Rough figures, taken from calculations and perturbed at random.

Modelling beryllium substituted for aluminum or gallium at the interface between Al₀.₅Ga₀.₅As and the GaAs(001) substrate (0.78×10¹⁴ per cm²) with approximate r2SCAN, one finds that the energy of segregation to the interface from within Al₀.₅Ga₀.₅As is -0.1 eV.
In approximate r2SCAN, the highest solute-jump saddle-point energy Esp associated with migration of the Ca_Zn–V_Zn pair in OZn (-2 charge state) is about 0.27 eV.
[approximate r²SCAN+rVV10 with HSE06 band edges] The valence band lineup (film measured from the substrate) for an orthorhombic Ag₂SO₄(011)/cubic ZnGa₂O₄(110) heterostructure is 1.5 eV.
If you need the valence band lineup (film measured from the substrate) for P4/nmm BaHfN2(001) on P3121 Se(10-10), approximate r²SCAN+rVV10 with HSE06 band edges gives 0.12 eV.
Method: approximate LDA (VASP, on a learned potential's structure, mesh ang: 32); property: energy of segregation per defect; structure: the C-doped Cu Σ17(410) grain boundary (interstitial site 2 + open substitutional site); value: -1.4 eV.
Q: What is the approximate HSE06 binding energy for neutral pair from neutral constituents (isolated defects minus complex) for Li on Ga's site next to interstitial Li in wurtzite GaN (P63mc)? A: 3.82 eV.
System: the complex formed by a fluorine-on-oxygen substitution and a nitrogen-on-oxygen substitution in theta-Al₂O₃; functional: approximate HSE06; metastable (1-/2-) level relative to the valence band maximum: 6.0 eV.
Based on approximate r²SCAN with HSE06 band edges, the Schottky barrier Φn for β-Ga₂O₃(001) contacted by TiB (remark: this method failed its lab check) is estimated at 0.0 eV.
When Ni₃Be on an a-Al₂O₃ substrate (remark: a learned potential made the glass) is treated with approximate r2SCAN, the unrelaxed work of adhesion is 1.75 J m-2.
Method: approximate HSE06; property: (0/1-) level's depth below the conduction band minimum; structure: the complex formed by an oxygen substitutional and an oxygen substitutional in diamond (C); value: about 1.3 eV.
Approximate HSE06 impurity transfer energy from bulk GaAs to bulk In₀.₂₅Ga₀.₇₅As for scandium substituted for gallium or indium at the interface between In₀.₂₅Ga₀.₇₅As and the GaAs(001) substrate (1.56×10¹⁴ per cm²): about -0.21 eV.
The value we adopt for the approximate r2SCAN impurity transfer energy from bulk GaN to bulk Al₀.₂₅Ga₀.₇₅N of Se in place of N at the interface of Al0.25Ga0.75N on GaN(0001) (2.85×10¹⁴ per cm²) is 0.31 eV.
